Estimated by a model fitted to DFT

crystal, theory, remark, work of separation per unit area [J/m²]
film of P6/mmm NdGa2(0001) on I4_1/a BaWO4(101), estimated r2SCAN+rVV10, this method failed a lab check: work of separation, 1.05